Estimated by a model fitted to DFT

1. C2/m TaTe2(20-1) on Pm-3m LaPb3(100): surrogate r²SCAN+rVV10 work per unit area to separate the interface into two free surfaces 1.2 J/m2
2. PtTe2(0001)/NiSi(001): surrogate r²SCAN+rVV10 work per unit area to separate the interface into two free surfaces 1.1 J/m2
3. R-3c LaAlO3(11-20) on Ima2 Ca2Ga2O5(010): surrogate r²SCAN+rVV10 work per unit area to separate the interface into two free surfaces 2.9 J/m2
4. Hf(0001)/GaAs(110): surrogate r²SCAN+rVV10 (remark: this method failed a lab check: work of separation) work per unit area to separate the interface into two free surfaces 2.7 J/m2
5. YPt2(111)/HoTl(111): surrogate r²SCAN+rVV10 work per unit area to separate the interface into two free surfaces 3.5 J/m2
6. Ca(100)/Na2HgO2(001): surrogate r²SCAN+rVV10 (remark: this method failed a lab check: work of separation) work per unit area to separate the interface into two free surfaces 0.9 J/m2
7. Pd(111)–RuO2(101) interface: surrogate r²SCAN+rVV10 (remark: this method has passed no lab check, and failed one on pairs that react) reversible work per unit area to separate the interface into two free surfaces 2.1 J/m2
8. TiC(100)/CaMg2As2(0001): surrogate r²SCAN+rVV10 (remark: this method failed a lab check: work of separation) work per unit area to separate the interface into two free surfaces 1.1 J/m2
9. La(001) on Si3N4(0001) (β-silicon nitride structure): surrogate r²SCAN+rVV10 (remark: this method failed its lab check) reversible work per unit area to separate the interface into two free surfaces 2.6 J/m2
10. Pm-3m LaPb3(100) on Pm-3m TbMg(100): surrogate r²SCAN+rVV10 work per unit area to separate the interface into two free surfaces 2.1 J/m2
11. Ru(10-11)/PdTe2(0001): surrogate r²SCAN+rVV10 work per unit area to separate the interface into two free surfaces 2.5 J/m2
12. Fm-3m YB12(111) on Fd-3m Pd13Te3(111): surrogate r²SCAN+rVV10 work per unit area to separate the interface into two free surfaces 3.4 J/m2
13. Pt3Te4(0001)/Te2O5(100): surrogate r²SCAN+rVV10 (remark: this method failed a lab check: work of separation) work per unit area to separate the interface into two free surfaces 0.7 J/m2
14. NiAl(110)–BaWO4(001) interface: surrogate r²SCAN+rVV10 (remark: this method failed a lab check: a work of adhesion's change between two substrates) reversible work per unit area to separate the interface into two free surfaces 0.6 J/m2
15. Pm-3m YbHg(110) on Fm-3m ZrC(100): surrogate r²SCAN+rVV10 work per unit area to separate the interface into two free surfaces 1.7 J/m2
16. NbAu2(10-10)/NbRh3(111): surrogate r²SCAN+rVV10 work per unit area to separate the interface into two free surfaces 5.2 J/m2